Machine-learning estimates, not calculations

estimated HSE06 predicts that a defect pair of a Te atom occupying an O lattice site and a Fe interstitial in hexagonal lanthanum(III) oxide (space group P-3m1) has an Eb (Fermi level at the conduction band minimum, positive if bound) of 0.54 eV.
estimated r²SCAN gives Re_i diffusion in carborundum (space group F-43m) (3C, q = +2) a migration barrier of 2.09 eV.
estimated r²SCAN gives Au_i diffusion in beryllium monoxide (space group P63mc) (wurtzite, q = -1) a migration barrier of 0.95 eV.
ML-predicted HSE06 gives a zirconium divacancy in ordered Hf0.5Zr0.5O2 (space group Pc) (ordered alloy phase) an Eb ((v_Zr-v_Zr)⁴⁻ formed from v_Zr²⁻ + v_Zr²⁻, positive if bound) of 1.02 eV.
surrogate HSE06 predicts that a defect pair of a P atom occupying an Y lattice site and a Si atom occupying an O lattice site in cubic yttrium(III) oxide (space group Ia-3) (remark: shallow levels aren't counted) has a (2-/4-) defect level below the bottom of the conduction band of 0.32 eV.
ML-HSE06 predicts that a defect pair of an Al atom occupying a Si lattice site and a missing Si atom in α-quartz silicon(IV) oxide has an Eb (Fermi level at the conduction band minimum, positive if bound) of -2.17 eV.
ML-estimated HSE06 predicts that interstitial Cu next to interstitial Na in monoclinic ZrO2 (space group P21/c) has an Eb ((Cu_i-Na_i)²⁺ formed from Cu_i⁺ + Na_i⁺, positive if bound) of 0.04 eV.
ML-estimated HSE06 predicts that In on Al's site next to interstitial Ni in theta-Al2O3 (space group C2/m) (remark: shallow levels aren't counted) has a (3+/2+) defect level above the top of the valence band of 0.2 eV.
ML-estimated HSE06 gives a defect pair of a C atom occupying a Ga lattice site and a Ga interstitial in alpha-gallium mononitride an Eb ((C_Ga-Ga_i)⁴⁺ formed from C_Ga⁺ + Ga_i³⁺, positive if bound) of 1.16 eV.
ML-HSE06 gives Fe_i diffusion in indium sesquioxide (space group Ia-3) (bixbyite, q = 0) a migration barrier of 0.9 eV.
surrogate HSE06 predicts that Li on Hf's site next to Lu on Hf's site in monoclinic HfO2 (space group P21/c) has an Eb ((Li_Hf-Lu_Hf)²⁺ formed from Li_Hf⁺ + Lu_Hf⁺, positive if bound) of 0.83 eV.
ML-predicted HSE06 predicts that a defect pair of a B atom occupying a Zn lattice site and a W atom occupying an In lattice site in indium gallium zinc oxide (space group P2/m) (ordered alloy phase) has an Eb ((B_Zn-W_In)⁴⁺ formed from B_Zn⁺ + W_In³⁺, positive if bound) of -0.45 eV.
ML-estimated HSE06 predicts that C on N's site next to Zn on Al's site in wurtzite AlN (space group P63mc) (remark: shallow levels aren't counted) has an acceptor ionization energy (0/-) of 1.46 eV.
estimated r²SCAN predicts that vanadium migration by the interstitial mechanism in InP (space group F-43m) (zinc-blende, charge +3) has a migration barrier of 1.41 eV.
surrogate HSE06 gives Ag on Ga's site next to Hf on Ga's site in β-Ga2O3 (space group C2/m) an Eb ((Ag_Ga-Hf_Ga)⁰ formed from Ag_Ga⁻ + Hf_Ga⁺, positive if bound) of 0.59 eV.
ML-predicted HSE06 predicts that a defect pair of a Ti atom occupying a Mo lattice site and a K interstitial in 2H-molybdenum(IV) sulfide has an Eb (neutral pair from neutral constituents, positive if bound) of 1.81 eV.
surrogate HSE06 gives a defect pair of a N atom occupying an O lattice site and a Be interstitial in hexagonal germanium oxide (remark: shallow levels aren't counted) a (2+/+) defect level above the top of the valence band of 0.74 eV.
ML-HSE06 gives a defect pair of a Cl interstitial and a H interstitial in diamond cubic elemental silicon an Eb (neutral pair from neutral constituents, positive if bound) of 2.15 eV.
estimated HSE06 gives a defect pair of a substitutional Nb dopant and a Li interstitial in diamond-cubic germanium (space group Fd-3m) an Eb ((Nb_Ge-Li_i)⁰ formed from Nb_Ge⁻ + Li_i⁺, positive if bound) of 0.6 eV.
surrogate HSE06 gives a defect pair of a F atom occupying a Se lattice site and a Mg atom occupying a Zn lattice site in zinc-blende ZnSe (space group F-43m) (remark: shallow levels aren't counted) a (+/-) defect level above the top of the valence band of 2.24 eV.
ML-estimated HSE06 gives a defect pair of a Ga atom occupying a B lattice site and an O atom occupying a N lattice site in c-boron nitride an Eb ((Ga_B-O_N)⁰ formed from Ga_B⁰ + O_N⁰, positive if bound) of 1.76 eV.
estimated HSE06 gives a defect pair of a F atom occupying an As lattice site and an O atom occupying an As lattice site in zinc-blende gallium monoarsenide (space group F-43m) an Eb ((F_As-O_As)³⁺ formed from F_As²⁺ + O_As⁺, positive if bound) of 0.12 eV.
surrogate HSE06 gives a defect pair of a F atom occupying an O lattice site and an O interstitial in sinoite (disilicon dinitride oxide) an Eb ((F_O-O_i)⁻ formed from F_O⁺ + O_i²⁻, positive if bound) of 4.27 eV.
ML-HSE06 predicts that a defect pair of a N atom occupying an As lattice site and a Sr atom occupying an Al lattice site in zinc-blende aluminium arsenide (space group F-43m) (remark: shallow levels aren't counted) has a (+/0) defect level above the top of the valence band of 0.24 eV.